## monolayer ZrS2 on Sb(0001)
ML-r2SCAN+rVV10 with HSE06 band edges results
remark: this method failed a lab check
φ$_{Bn}$: 0.25 eV

## single-layer SnO supported on Al (111)
ML-r2SCAN+rVV10 with HSE06 band edges results
remark: this method failed a lab check
φ$_{Bn}$: 1.57 eV

## single-layer InSe supported on Ag (100)
ML-r2SCAN+rVV10 with HSE06 band edges results
remark: this method failed a lab check
φ$_{Bn}$: 0.12 eV

## monolayer TiS3 on W(111)
ML-r2SCAN+rVV10 with HSE06 band edges results
remark: this method failed a lab check
φ$_{Bn}$: 0.06 eV

## single-layer PtSe$_2$ supported on Fe (110)
ML-r2SCAN+rVV10 with HSE06 band edges results
remark: this method failed a lab check
φ$_{Bn}$: 1.15 eV

## monolayer BiOBr on IrO2(110)
ML-r2SCAN+rVV10 with HSE06 band edges results
remark: this method failed a lab check
φ$_{Bn}$: 0.07 eV

## monolayer InSe on Tl(10-10)
ML-r2SCAN+rVV10 with HSE06 band edges results
remark: this method failed a lab check
φ$_{Bn}$: 0.07 eV

## monolayer Sb2Te3 on Ag(100)
ML-r2SCAN+rVV10 with HSE06 band edges results
remark: this method failed a lab check
φ$_{Bn}$: -0.30 eV

## monolayer PtS2 on ZrSiS
ML-r2SCAN+rVV10 with HSE06 band edges results
remark: this method failed a lab check
φ$_{Bn}$: 0.72 eV

## single-layer Bi$_2$Te$_3$ supported on TaC (100)
ML-r2SCAN+rVV10 with HSE06 band edges results
remark: this method failed a lab check
φ$_{Bn}$: -0.88 eV

## single-layer PtTe$_2$ supported on In (101)
ML-r2SCAN+rVV10 with HSE06 band edges results
remark: this method failed a lab check
φ$_{Bn}$: 0.60 eV

## monolayer MoSi2N4 on WSi2(110)
ML-r2SCAN+rVV10 with HSE06 band edges results
remark: this method failed a lab check
φ$_{Bn}$: 0.38 eV

## monolayer PdS2 on ZrN(100)
ML-r2SCAN+rVV10 with HSE06 band edges results
remark: this method failed a lab check
φ$_{Bn}$: 0.86 eV

## single-layer BiOI supported on NbC (100)
ML-r2SCAN+rVV10 with HSE06 band edges results
remark: this method failed a lab check
φ$_{Bn}$: -0.58 eV

## single-layer InSe supported on Mo (111)
ML-r2SCAN+rVV10 with HSE06 band edges results
remark: this method failed a lab check
φ$_{Bn}$: 1.00 eV

## single-layer MoSe$_2$ supported on Pt (111)
ML-r2SCAN+rVV10 with HSE06 band edges results
remark: this method failed a lab check
φ$_{Bn}$: 1.02 eV

## single-layer HfSe$_2$ supported on VTe$_2$
ML-r2SCAN+rVV10 with HSE06 band edges results
remark: this method failed a lab check
φ$_{Bn}$: 0.27 eV

## single-layer GaTe supported on TaN (100)
ML-r2SCAN+rVV10 with HSE06 band edges results
remark: this method failed a lab check
φ$_{Bn}$: 0.47 eV

## single-layer PdSe$_2$ supported on As (01$\bar{1}$2)
ML-r2SCAN+rVV10 with HSE06 band edges results
remark: this method failed a lab check
φ$_{Bn}$: 0.88 eV

## monolayer MoSi2N4 on HfN(100)
ML-r2SCAN+rVV10 with HSE06 band edges results
remark: this method failed a lab check
φ$_{Bn}$: -0.15 eV

## monolayer ZrSe2 on Tl(0001)
ML-r2SCAN+rVV10 with HSE06 band edges results
remark: this method failed a lab check
φ$_{Bn}$: 0.21 eV

## single-layer PbI$_2$ supported on TiS$_2$
ML-r2SCAN+rVV10 with HSE06 band edges results
remark: this method failed a lab check
φ$_{Bn}$: 1.69 eV

## single-layer PtTe$_2$ supported on NiSi$_2$ (110)
ML-r2SCAN+rVV10 with HSE06 band edges results
remark: this method failed a lab check
φ$_{Bn}$: 0.80 eV

## single-layer WSSe (Se side down) supported on Sb (0001)
ML-r2SCAN+rVV10 with HSE06 band edges results
remark: this method failed a lab check
φ$_{Bn}$: 0.78 eV

## single-layer GeS supported on Ni (110)
ML-r2SCAN+rVV10 with HSE06 band edges results
remark: this method failed a lab check
φ$_{Bn}$: 1.02 eV

## monolayer PbI2 on RuO2(110)
ML-r2SCAN+rVV10 with HSE06 band edges results
remark: this method failed a lab check
φ$_{Bn}$: 1.17 eV

## single-layer ZrSe$_2$ supported on NbC (100)
ML-r2SCAN+rVV10 with HSE06 band edges results
remark: this method failed a lab check
φ$_{Bn}$: 0.23 eV

## single-layer PbI$_2$ supported on CoSi$_2$ (111)
ML-r2SCAN+rVV10 with HSE06 band edges results
remark: this method failed a lab check
φ$_{Bn}$: 0.74 eV

## single-layer InSe supported on Fe (110)
ML-r2SCAN+rVV10 with HSE06 band edges results
remark: this method failed a lab check
φ$_{Bn}$: 0.65 eV

## single-layer MoS$_2$ supported on Bi (01$\bar{1}$2)
ML-r2SCAN+rVV10 with HSE06 band edges results
remark: this method failed a lab check
φ$_{Bn}$: 0.35 eV

## single-layer MoSe$_2$ supported on Ti$_2$CCl$_2$
ML-r2SCAN+rVV10 with HSE06 band edges results
remark: this method failed a lab check
φ$_{Bn}$: 0.92 eV

## single-layer Sb$_2$Te$_3$ supported on Pt$_3$Sn (111)
ML-r2SCAN+rVV10 with HSE06 band edges results
remark: this method failed a lab check
φ$_{Bn}$: -0.02 eV